Values estimated by a neural network for possibly hypothetical materials.

Sc3BSe6 (space group #157), Sb substitutional on Se (Sb_Se) by ML-HSE06 (remark: further charges may be stable) => acceptor level (0/-1) above Ev 0.90 eV
SrIn2P2 (space group #194), C substitutional on P (C_P) by ML-HSE06 (remark: further charges may be stable) => acceptor level (0/-1) above Ev 0.00 eV
Ba3(BiO3)As (space group #194), antisite O on the As sublattice (O_As) by ML-DD-RSH-CAM (remark: further charges may be stable) => acceptor level (0/-1) above Ev 1.43 eV
MgSnTeO6 (space group #149), Sb substitutional on Sn (Sb_Sn) by ML-HSE06 (remark: further charges may be stable) => acceptor level (0/-1) above Ev 3.73 eV
Rb2WO4 (space group #12), Co substitutional on W (Co_W) by ML-HSE06 (remark: further charges may be stable) => acceptor level (0/-1) above Ev 2.80 eV
BeSiN2 (space group #33), Al substitutional on Si (Al_Si) by ML-r2SCAN with HSE06 band edges (remark: further charges may be stable) => acceptor level (0/-1) above Ev 0.99 eV
CaBiF5 (space group #15), Se substitutional on Bi (Se_Bi) by ML-HSE06 (remark: further charges may be stable) => acceptor level (0/-1) above Ev 3.14 eV
CuP2Se (space group #61), N substitutional on Se (N_Se) by ML-r2SCAN+rVV10 with HSE06 band edges (remark: further charges may be stable) => acceptor level (0/-1) above Ev 0.47 eV
Li2GeO3 (space group Cmc21), N on O's site by ML-r2SCAN with HSE06 band edges (remark: further charges may be stable) => acceptor level (0/-1) above Ev 2.38 eV
Sr2Mg(BO3)2 (space group #12), antisite Mg on the Sr sublattice (Mg_Sr) by ML-r2SCAN with HSE06 band edges (remark: further charges may be stable) => acceptor level (0/-1) above Ev 5.59 eV
CuMgScS3 (space group #160), P substitutional on S (P_S) by ML-r2SCAN+rVV10 with HSE06 band edges (remark: further charges may be stable) => acceptor level (0/-1) above Ev 0.34 eV
Ba3AgUS6 (space group #167), antisite Ba on the S sublattice (Ba_S) by ML-HSE06 (remark: further charges may be stable) => acceptor level (0/-1) above Ev 1.98 eV
double perovskite Ba2CaTeO6, Li substitutional on Ca (Li_Ca) by ML-r2SCAN with HSE06 band edges (remark: further charges may be stable) => acceptor level (0/-1) above Ev 0.89 eV
Sn3N4 (space group #227), Fe substitutional on Sn (Fe_Sn) by ML-HSE06 (remark: further charges may be stable) => acceptor level (0/-1) above Ev 0.91 eV
Ge(TeO3)2 (space group P21/c), Sb on Te's site by ML-HSE06 (remark: further charges may be stable) => acceptor level (0/-1) above Ev 1.73 eV
Cu2Ga2SeS3 (space group #5), Ni substitutional on Se (Ni_Se) by ML-r2SCAN with HSE06 band edges (remark: further charges may be stable) => acceptor level (0/-1) above Ev 1.13 eV
Nd2SiO4Se (space group #57), Mg substitutional on Si (Mg_Si) by ML-r2SCAN with HSE06 band edges (remark: further charges may be stable; 4f levels left out) => acceptor level (0/-1) above Ev 0.31 eV
Na2Mn2Se3 (space group #15), Se vacancy (V_Se) by ML-HSE06 (remark: further charges may be stable) => acceptor level (0/-1) above Ev 2.71 eV
Zr2Ru3Bi2 (space group R3m), Si on Bi's site by ML-r2SCAN with HSE06 band edges (remark: further charges may be stable) => acceptor level (0/-1) above Ev 0.00 eV
Mg2Zn3SeS4 (space group #119), Al substitutional on Mg (Al_Mg) by ML-HSE06 (remark: further charges may be stable) => acceptor level (0/-1) above Ev 3.60 eV
BeSnAs2 (space group #122), Ge substitutional on As (Ge_As) by ML-HSE06 (remark: further charges may be stable) => acceptor level (0/-1) above Ev 0.21 eV
LuSbS3 (space group #11), Mg substitutional on Lu (Mg_Lu) by ML-r2SCAN+rVV10 with HSE06 band edges (remark: further charges may be stable) => acceptor level (0/-1) above Ev 0.06 eV
Cd2GeSiAs4 (space group #82), O substitutional on As (O_As) by ML-HSE06 (remark: further charges may be stable) => acceptor level (0/-1) above Ev 0.49 eV
Sc2(SeO3)2(SeO4) (space group #14), N substitutional on O (N_O) by ML-HSE06 (remark: further charges may be stable) => acceptor level (0/-1) above Ev 2.37 eV